At the ML-DFT-r2SCAN level, the (11-20) face of Ge1 Nb1 Te3 (space group #156) shows an electron work function of 4.71 eV.